A machine-learned model estimated all of the following values to approximate the stated functional; they are not calculations or measurements. Some random noise has been added.

With exchange and correlation described by ML-r2SCAN, the bulk-to-interface transfer energy (dopant energy at the best interface site minus that in the semiconductor) for Re on SiGe(001) with a single vanadium interstitial at the interface (remark: an idealized interface) is about -3.0 eV.
For an extra carbon atom between lattice sites placed at the EuSi$_2$-on-Si(110) interface (remark: an idealized interface), ML-r2SCAN gives the segregation energy (final minus initial energy as the dopant leaves the semiconductor interior for the best interface site) as about -2.73 eV.
Modelling the N_Si substitutional defect sitting between the ScP film and the Si(001) surface (remark: an idealized interface) with ML-r2SCAN, one finds that the interfacial dopant segregation energy is -1.6 eV.
The ML-r2SCAN result for the segregation energy (minimum dopant energy over interface sites minus its energy within the semiconductor) of a single hafnium interstitial at the In/Si(110) interface (remark: an idealized interface) is -2.1 eV.
The predicted dopant segregation energy for an interface between Sb and Ge(001) containing one tin atom in place of a host Ge atom (remark: an idealized interface), using ML-r2SCAN, is about -0.2 eV.
Method: ML-r2SCAN; property: segregation energy per atom (most stable interface position minus a position inside the semiconductor); structure: gallium at a site normally held by Si in the interfacial region of LuSi/SiGe(001) (remark: an idealized interface); value: -0.92 eV.
The interface segregation energy (referenced to the dopant inside the semiconductor, negative if the best interface site attracts it) that ML-r2SCAN assigns to interstitial chromium at the junction of Cr$_3$Ge (A15) and Ge(111) (remark: an idealized interface) is about -3.4 eV.
The ML-r2SCAN functional places the dopant segregation energy (positive if the dopant prefers the semiconductor interior to every interface site) for an extra zirconium atom between lattice sites sitting between the TiPt$_3$ film and the Si(110) surface (remark: an idealized interface) at about -2.6 eV.
The ML-r2SCAN dopant segregation energy (best interface site relative to the semiconductor interior, negative if the interface is preferred) for an extra sodium atom between lattice sites located at the Si(001)/amorphous Ba$_{0.8}$La$_{0.2}$O$_{1.1}$ boundary (remark: an idealized interface; a learned potential made the glass) is -2.0 eV.
Method: ML-r2SCAN; property: segregation energy (minimum dopant energy over interface sites minus its energy within the semiconductor); structure: an interstitial nitrogen atom at an interface site in the PdSi/Si(110) stack (remark: an idealized interface); value: -1.0 eV.
The ML-r2SCAN data give the dopant segregation energy for the W_i defect at the interface between YS and Si(111) (remark: an idealized interface) as -0.68 eV.
According to ML-r2SCAN, the segregation energy (minimum dopant energy over interface sites minus its energy within the semiconductor) for an interface between Ni$_2$Ge and Si(110) containing a single selenium atom replacing Si (remark: an idealized interface) equals -1.8 eV.
The table lists the ML-r2SCAN best-site segregation energy (interface minus semiconductor interior) for the Sc_i defect at the junction of ZrGe and Si(001) (remark: an idealized interface) as about -3.99 eV.
Next is one hafnium atom in an interstitial position at the plane of contact between ZrGe and Si(111) (remark: an idealized interface), where ML-r2SCAN puts the segregation energy (dopant energy at the best interface site minus that inside the semiconductor) at -1.57 eV.
